Estimates, from a fitted model

For each compound: ML-estimated fundamental gap [electron-volts]; ML-estimated highest phonon frequency ω_max [cm⁻¹]
LiSb₃F₁₀: 5.2 604
Na₄Pb₃F₁₀: 5.0 381
GaSb0.97As0.03: 0.66 234
KGdSi₂O₆: 6.4 1056
ZnMnN2: 1.2 687
Cu₀.₅₄Ag₀.₄₆InTe₂: 0.9 177
CsBiS₆: 1.7 460
GeSiO₃.₉₆S₀.₀₄: 6.5 1081
Sm₆In₄Fe₂Se₁₇: 1.0 238
Lu0.42Yb0.58VO4: 3.7 935
Sr₂PrNbO₆ (space group No. 12): 3.8 750
Sr2TmSbS6: 1.7 360
Y₃PBr₁₂: 3.5 336
Zn₁.₁Ga₁.₈Ge₀.₀₉₇Si₀.₀₀₃O₄: 4.5 736
RbNbTe₂O₇: 3.7 897
CrBi₃BO₉: 2.1 1208